Compound, Space group, System, Method, Remark, Result
Nb₃Ga₂ deposited on InGaAs₂(001), -, -, ML-r2SCAN, -, interface energy 0.7 J/m²
LiBeN, P21/c, Co on Be's site, ML-r2SCAN with HSE06 band edges, further charges may be stable, transition level above valence band (0/-1) 3.2 eV
P42/mnm MoO2(100) on P42/mmc PtS(101), -, -, ML-r2SCAN+rVV10, this method failed a lab check, work of separation 0.7 J/m²
Si0.6875Ge0.3125/Si0.78125Ge0.21875 on Si0.5Ge0.5(001), -, -, ML-HSE06 + SOC, this method failed a lab check, hole barrier from the first layer into the second 0.1 eV